Output of a DFT surrogate for materials that may not exist (not simulated directly):

We ran ML-r²SCAN on an amorphous SiO2/HfO2 gate stack with 75% Cs–25% Na oxide dipole layer (remark: a learned potential made the glass; this method failed a lab check; the HfO2 is largely crystalline) and found that its threshold shift is -2.174 V.
We ran ML-r²SCAN on an amorphous SiO2/HfO2 gate stack with 50% Eu–50% La oxide dipole layer (remark: a learned potential made the glass; this method failed a lab check; the HfO2 is largely crystalline) and found that its threshold shift is -0.547 V.
We ran ML-r²SCAN on an amorphous SiO2/HfO2 gate stack with 75% Cs–25% Nb oxide dipole layer (remark: a learned potential made the glass; this method failed a lab check; the HfO2 is largely crystalline) and found that its threshold shift is -1.732 V.
When an amorphous SiO2–HfO2 dielectric stack whose thulium oxide interlayer contains 3.6×10¹⁴ cations per square centimetre is calculated with ML-r²SCAN (remark: a learned potential made the glass; this method failed a lab check; the HfO2 is largely crystalline), the threshold shift is -0.244 V.
We ran ML-r²SCAN on amorphous SiO2/HfO2 with an oxide layer of 75% Ga and 25% P (remark: a learned potential made the glass; this method failed a lab check; the HfO2 is largely crystalline) and found that its threshold shift is -0.002 V.
We ran ML-r²SCAN on an amorphous SiO2/HfO2 gate stack with 50% Pb–50% Zr oxide dipole layer (remark: a learned potential made the glass; this method failed a lab check; the HfO2 is largely crystalline) and found that its threshold shift is -0.528 V.
When an amorphous SiO2/HfO2 gate stack with 75% Eu–25% Ho oxide dipole layer is calculated with ML-r²SCAN (remark: a learned potential made the glass; this method failed a lab check; the HfO2 is largely crystalline), the threshold shift is -0.397 V.
We ran ML-r²SCAN on an amorphous SiO2/HfO2 gate stack with 75% In–25% V oxide dipole layer (remark: a learned potential made the glass; this method failed a lab check; the HfO2 is largely crystalline) and found that its threshold shift is -0.130 V.
When an amorphous SiO2/HfO2 gate stack with 75% Ho–25% Yb oxide dipole layer is calculated with ML-r²SCAN (remark: a learned potential made the glass; this method failed a lab check; the HfO2 is largely crystalline), the threshold shift is -0.337 V.
When an amorphous SiO2/HfO2 stack with an oxide layer whose cations are 50% scandium and 50% samarium at a combined areal density of 3.6×10¹⁴ cm⁻² is calculated with ML-r²SCAN (remark: a learned potential made the glass; this method failed a lab check; the HfO2 is largely crystalline), the threshold shift is -0.325 V.
When an amorphous SiO2/HfO2 gate stack with 50% Lu–50% Nd oxide dipole layer is calculated with ML-r²SCAN (remark: a learned potential made the glass; this method failed a lab check; the HfO2 is largely crystalline), the threshold shift is -0.416 V.
When an amorphous SiO2/HfO2 gate stack with 50% Al–50% B oxide dipole layer is calculated with ML-r²SCAN (remark: a learned potential made the glass; this method failed a lab check; the HfO2 is largely crystalline), the threshold shift is 0.027 V.
When an amorphous SiO2/HfO2 gate stack with 50% Ca–50% Ga oxide dipole layer is calculated with ML-r²SCAN (remark: a learned potential made the glass; this method failed a lab check; the HfO2 is largely crystalline), the threshold shift is -0.456 V.
When an amorphous SiO2/HfO2 gate stack with 75% Be–25% Sr oxide dipole layer is calculated with ML-r²SCAN (remark: a learned potential made the glass; this method failed a lab check; the HfO2 is largely crystalline), the threshold shift is -0.315 V.
We ran ML-r²SCAN on the amorphous SiO2/HfO2 interface modified by a layer of lead oxide (remark: a learned potential made the glass; this method failed a lab check; the HfO2 is largely crystalline) and found that its threshold shift is -0.914 V.
When amorphous SiO2/HfO2 with an oxide layer of 50% Ba and 50% Na is calculated with ML-r²SCAN (remark: a learned potential made the glass; this method failed a lab check; the HfO2 is largely crystalline), the threshold shift is -1.499 V.
When an amorphous SiO2/HfO2 gate stack with 50% Sr–50% Mg oxide dipole layer is calculated with ML-r²SCAN (remark: a learned potential made the glass; this method failed a lab check; the HfO2 is largely crystalline), the threshold shift is -0.830 V.
When an amorphous SiO2/HfO2 gate stack with 75% Ho–25% Tb oxide dipole layer is calculated with ML-r²SCAN (remark: a learned potential made the glass; this method failed a lab check; the HfO2 is largely crystalline), the threshold shift is -0.359 V.
When amorphous SiO2/HfO2 with an oxide layer of 50% V and 50% Al is calculated with ML-r²SCAN (remark: a learned potential made the glass; this method failed a lab check; the HfO2 is largely crystalline), the threshold shift is 0.037 V.
We ran ML-r²SCAN on an amorphous SiO2/HfO2 gate stack with 50% C–50% Nd oxide dipole layer (remark: a learned potential made the glass; this method failed a lab check; the HfO2 is largely crystalline) and found that its threshold shift is -0.540 V.
When an amorphous SiO2/HfO2 gate stack with 75% Yb–25% Sr oxide dipole layer is calculated with ML-r²SCAN (remark: a learned potential made the glass; this method failed a lab check; the HfO2 is largely crystalline), the threshold shift is -0.528 V.
We ran ML-r²SCAN on amorphous SiO2/HfO2 with an oxide layer of 75% La and 25% Ga (remark: a learned potential made the glass; this method failed a lab check; the HfO2 is largely crystalline) and found that its threshold shift is -0.517 V.
We ran ML-r²SCAN on an amorphous SiO2/HfO2 gate stack with 75% Li–25% Ti oxide dipole layer (remark: a learned potential made the glass; this method failed a lab check; the HfO2 is largely crystalline) and found that its threshold shift is -0.780 V.
When an amorphous SiO2–HfO2 dielectric stack whose cerium oxide interlayer contains 3.6×10¹⁴ cations per square centimetre is calculated with ML-r²SCAN (remark: a learned potential made the glass; this method failed a lab check; the HfO2 is largely crystalline), the threshold shift is -0.486 V.
When an amorphous SiO2/HfO2 gate stack with 50% Hg–50% Ge oxide dipole layer is calculated with ML-r²SCAN (remark: a learned potential made the glass; this method failed a lab check; the HfO2 is largely crystalline), the threshold shift is -0.558 V.
When an amorphous SiO2/HfO2 gate stack with 75% Tl–25% Sm oxide dipole layer is calculated with ML-r²SCAN (remark: a learned potential made the glass; this method failed a lab check; the HfO2 is largely crystalline), the threshold shift is -1.018 V.
When amorphous SiO2/HfO2 with an oxide layer of Po, at 10.9×10¹⁴ cations/cm² is calculated with ML-r²SCAN (remark: a learned potential made the glass; this method failed a lab check; the HfO2 is largely crystalline), the threshold shift is -0.844 V.
We ran ML-r²SCAN on an amorphous SiO2/HfO2 gate stack with 50% Ta–50% Y oxide dipole layer (remark: a learned potential made the glass; this method failed a lab check; the HfO2 is largely crystalline) and found that its threshold shift is -0.194 V.
We ran ML-r²SCAN on an amorphous SiO2/HfO2 gate stack with 50% Sr–50% Th oxide dipole layer (remark: a learned potential made the glass; this method failed a lab check; the HfO2 is largely crystalline) and found that its threshold shift is -0.797 V.
We ran ML-r²SCAN on an amorphous SiO2/HfO2 gate stack with 50% Sc–50% Y oxide dipole layer (remark: a learned potential made the glass; this method failed a lab check; the HfO2 is largely crystalline) and found that its threshold shift is -0.261 V.
When an amorphous SiO2/HfO2 gate stack with 75% Y–25% Gd oxide dipole layer is calculated with ML-r²SCAN (remark: a learned potential made the glass; this method failed a lab check; the HfO2 is largely crystalline), the threshold shift is -0.410 V.
When an amorphous SiO2/HfO2 gate stack with 75% Ba–25% Tb oxide dipole layer is calculated with ML-r²SCAN (remark: a learned potential made the glass; this method failed a lab check; the HfO2 is largely crystalline), the threshold shift is -1.164 V.